Within ML-LDA, ScZrVNi3 [R3m] is found to have a bulk modulus of 172 GPa.

BaSrGeWO6 [P-1] was studied in ML-r²SCAN, where its bulk modulus equals 141 GPa.

Fe6B2H6O15 [Cc] was studied in ML-r²SCAN+U, where its bulk modulus equals 117 GPa.

Sr2Al3Sn [R-3m] was studied in ML-r²SCAN, where its bulk modulus equals 50 GPa.

Sr4Be4Si19 [I-43m] was studied in ML-r²SCAN, where its bulk modulus equals 81 GPa.

Ca2RuIrO6 [P21/c] was studied in ML-GGA-PBEsol, where its bulk modulus equals 201 GPa.

Within ML-r²SCAN, CaBi2O4 [P1] is found to have a bulk modulus of 32 GPa.

CsSrCd3P3 [Pn-3m] was studied in ML-r²SCAN+rVV10, where its bulk modulus equals 46 GPa.

Within ML-r²SCAN, CaPd6Zn5 [Cmmm] is found to have a bulk modulus of 131 GPa.

Mn5Ni [C2/m] was studied in ML-r²SCAN, where its bulk modulus equals 92 GPa.

Sr5Zr2Sc5Ti2N16 [I4mm] was studied in ML-r²SCAN, where its bulk modulus equals 140 GPa.

Ba3Ca6Mg7In18 [P3m1] was studied in ML-GGA-PBEsol, where its bulk modulus equals 40 GPa.

Within ML-r²SCAN, Sc3Ir2In [P4/mmm] is found to have a bulk modulus of 120 GPa.

KAu3Te4 [Pm-3n] was studied in ML-r²SCAN, where its bulk modulus equals 50 GPa.

Within ML-r²SCAN, NaAc(CO3)2 [Pmc21] is found to have a bulk modulus of 73 GPa.

W9FePd8Al18 [C2/m] was studied in ML-r²SCAN, where its bulk modulus equals 190 GPa.